{"compound": "ML SnSe on a Re (0001) electrode", "method": "ML-r2SCAN+rVV10 with HSE06 band edges", "remark": "this method failed a lab check", "Schottky barrier Φn [eV]": 0.73}
{"compound": "ML α-In2Se3 (octahedral In down) on a Mg (0001) electrode", "method": "ML-r2SCAN+rVV10 with HSE06 band edges", "remark": "this method failed a lab check", "Schottky barrier Φn [eV]": -0.30}
{"compound": "ML SnSe2 on a Tl (0001) electrode", "method": "ML-r2SCAN+rVV10 with HSE06 band edges", "remark": "this method failed a lab check", "Schottky barrier Φn [eV]": 0.04}
{"compound": "ML MoTe2 on a TiS2 electrode", "method": "ML-r2SCAN+rVV10 with HSE06 band edges", "remark": "this method failed a lab check", "Schottky barrier Φn [eV]": 1.42}
{"compound": "ML TiS3 on an Au (111) electrode", "method": "ML-r2SCAN+rVV10 with HSE06 band edges", "remark": "this method failed a lab check", "Schottky barrier Φn [eV]": 0.28}
{"compound": "ML ZrSe2 on a Bi (01-12) electrode", "method": "ML-r2SCAN+rVV10 with HSE06 band edges", "remark": "this method failed a lab check", "Schottky barrier Φn [eV]": 0.24}
{"compound": "ML MoS2 on a Td-WTe2 electrode", "method": "ML-r2SCAN+rVV10 with HSE06 band edges", "remark": "this method failed a lab check", "Schottky barrier Φn [eV]": 0.52}
{"compound": "ML HfSe2 on a Cr (110) electrode", "method": "ML-r2SCAN+rVV10 with HSE06 band edges", "remark": "this method failed a lab check", "Schottky barrier Φn [eV]": 0.30}
{"compound": "ML MoTe2 on a Pd (110) electrode", "method": "ML-r2SCAN+rVV10 with HSE06 band edges", "remark": "this method failed a lab check", "Schottky barrier Φn [eV]": 0.85}
{"compound": "ML WSi2N4 on a Td-MoTe2 electrode", "method": "ML-r2SCAN+rVV10 with HSE06 band edges", "remark": "this method failed a lab check", "Schottky barrier Φn [eV]": 1.68}
{"compound": "monolayer antimonene on AuAl2(111)", "method": "ML-r2SCAN+rVV10 with HSE06 band edges", "remark": "this method failed a lab check", "Schottky barrier Φn [eV]": 0.73}
{"compound": "monolayer MoSe2 on TiTe2", "method": "ML-r2SCAN+rVV10 with HSE06 band edges", "remark": "this method failed a lab check", "Schottky barrier Φn [eV]": 1.15}
{"compound": "monolayer MoSi2N4 on NbC(100)", "method": "ML-r2SCAN+rVV10 with HSE06 band edges", "remark": "this method failed a lab check", "Schottky barrier Φn [eV]": 0.05}
{"compound": "ML ZrSe2 on a RuAl (110) electrode", "method": "ML-r2SCAN+rVV10 with HSE06 band edges", "remark": "this method failed a lab check", "Schottky barrier Φn [eV]": 0.36}
{"compound": "ML antimonene on a Pt (110) electrode", "method": "ML-r2SCAN+rVV10 with HSE06 band edges", "remark": "this method failed a lab check", "Schottky barrier Φn [eV]": 0.96}
{"compound": "ML MoSe2 on a NiSi2 (111) electrode", "method": "ML-r2SCAN+rVV10 with HSE06 band edges", "remark": "this method failed a lab check", "Schottky barrier Φn [eV]": 0.70}
{"compound": "ML PtTe2 on a Pd (111) electrode", "method": "ML-r2SCAN+rVV10 with HSE06 band edges", "remark": "this method failed a lab check", "Schottky barrier Φn [eV]": 1.03}
{"compound": "ML PbI2 on a NbN (100) electrode", "method": "ML-r2SCAN+rVV10 with HSE06 band edges", "remark": "this method failed a lab check", "Schottky barrier Φn [eV]": 0.09}
{"compound": "ML PbI2 on a HfN (100) electrode", "method": "ML-r2SCAN+rVV10 with HSE06 band edges", "remark": "this method failed a lab check", "Schottky barrier Φn [eV]": 0.51}
{"compound": "ML SnS2 on a Ga (010) electrode", "method": "ML-r2SCAN+rVV10 with HSE06 band edges", "remark": "this method failed a lab check", "Schottky barrier Φn [eV]": 0.77}
{"compound": "ML HfS2 on an Ag (110) electrode", "method": "ML-r2SCAN+rVV10 with HSE06 band edges", "remark": "this method failed a lab check", "Schottky barrier Φn [eV]": 0.23}
{"compound": "monolayer WS2 on As(0001)", "method": "ML-r2SCAN+rVV10 with HSE06 band edges", "remark": "this method failed a lab check", "Schottky barrier Φn [eV]": 0.55}
{"compound": "ML ZrS2 on a Ti3C2Cl2 electrode", "method": "ML-r2SCAN+rVV10 with HSE06 band edges", "remark": "this method failed a lab check", "Schottky barrier Φn [eV]": 0.25}
{"compound": "ML SnO on a 1T-TaS2 electrode", "method": "ML-r2SCAN+rVV10 with HSE06 band edges", "remark": "this method failed a lab check", "Schottky barrier Φn [eV]": 2.81}